Surrogate-model predictions

## CaO(100) (Fm-3m) grown on ScAlN2(110) (Pmc21) [wurtzite (10-10)]
ML-predicted r2SCAN+rVV10 results
separation work: 1.41 J/m^2

## PtSi(011) (Pnma) grown on TaP(001) (I41md)
ML-predicted r2SCAN+rVV10 results
separation work: 4.08 J/m^2

## Pa-3 PdAs2(111) on P4/mmm TiAl(101)
ML-predicted r2SCAN+rVV10 results
separation work: 2.86 J/m^2

## V8N(100) (P42/mnm) grown on SnF3(100) (Fm-3m)
ML-predicted r2SCAN+rVV10 results
remark: this method failed a lab check: work of separation
separation work: 2.76 J/m^2

## Pm-3m YPt3(110) on Fd-3m ZnGa2O4(110)
ML-predicted r2SCAN+rVV10 results
remark: this method failed a lab check: work of separation
separation work: 2.03 J/m^2

## NbAs(101) (I41md) grown on CuAlS2(101) (I-42d)
ML-predicted r2SCAN+rVV10 results
remark: this method failed a lab check: work of separation
separation work: 1.68 J/m^2

## Cu2S(100) (P43212) grown on SrF2(110) (Fm-3m)
ML-predicted r2SCAN+rVV10 results
separation work: 0.37 J/m^2

## NiSb(10-10) (P63/mmc) grown on Nb3B2(100) (P4/mbm)
ML-predicted r2SCAN+rVV10 results
separation work: 2.71 J/m^2